Surrogate-model predictions

According to ML-HSE06, Ca at a Cu site paired with Sb at a Cu site in cuprite (Cu2O) (remark: shallow levels aren't counted) has a +3/+2 charge-state transition energy above the VBM of 0.39 eV. According to estimated HSE06, an extra Li atom between lattice sites adjacent to Ge on the Zn sublattice in wurtzite ZnO (remark: shallow levels aren't counted) has an energy of the +3/+1 transition above the valence band top of 1.89 eV.